CsRbPtGe2 (space group R3, No. 146) was studied in ML-PBEsol, where its estimated band gap equals 0.0 eV.

NiPtCu (space group P63mc) was studied in ML-r2SCAN, where its estimated band gap equals 0.0 eV.

ZrIn (space group P4/mmm, No. 123) was studied in ML-r²SCAN+rVV10, where its estimated band gap equals 0.0 eV.

Mg7Nb4AlC3 (space group P3m1) was studied in ML-r2SCAN, where its estimated band gap equals 0.0 eV.